Values estimated by a neural network for known or invented materials:

crystal & space group & method & interband contribution to ε2 at 2 eV \\
\hline
MgPdPt & Im-3m & ML-r²SCAN & 17 \\